ML-r²SCAN gives NdBi4Se4IO3 (P-1) an electron polaron mass of 0.4 m_e. ML-r²SCAN predicts that YNb3O9 (Cc, No. 9) has an electron polaron mass of 2.5 m_e. ML-r2SCAN+rVV10 and r2SCAN gives Mg6In4Te7Se5 (P63mc) an electron polaron mass of 0.19 m_e. ML-r2SCAN+rVV10 and r2SCAN gives MgZn2C2Se3O6F8 (P-1) an electron polaron mass of 14 m_e. ML-r²SCAN gives K3TaTe2S2 (Cmm2, No. 35) an electron polaron mass of 1.9 m_e. ML-r²SCAN gives Li5AlS4 (P21/m) an electron polaron mass of 0.9 m_e. ML-r²SCAN gives La4CrOS6 (Cm) an electron polaron mass of 2.6 m_e. ML-r²SCAN predicts that barium metatantalate (C2/m, No. 12) has an electron polaron mass of 3.3 m_e.